Estimates, from a fitted model

Each compound, then its ML-estimated band gap [electron-volts]
RbErZnSe3: 2.54
ordered Ga2Se1.5S1.5: 2.57
Li2Mg3(SeO3)4: 5.54
Rh2SeO2: 0.85
TaBr2O: 1.63
Ga2SiTe3: 1.10
Mn0.29Zn0.71SiN2: 3.94
HfS0.14O1.86: 4.80
CsNd3GaAgO7: 3.54
Ca2PBr: 2.61
P63/mmc CdTiS3: 0.90
AlAs0.9N0.1: 1.82
BaSr2As2: 1.63
Mn0.98B0.02I2: 4.21
P21/m LiBi1.8Sb0.2S3Cl: 1.36
Li0.2Zn1.19Ge0.81Ga0.8N3: 2.95
Cs2Mn3Mo6O16: 1.32
Pb0.95Ba0.05Te0.6Se0.35S0.05: 0.36
Hg0.85Pt0.15I: 1.59
PrCl0.16Br0.84O: 4.70
Ba3Al6WSeS13: 2.83
Pt0.85Co0.15S2: 0.88
SrNPO2: 5.84
Zn7Si6: 0.95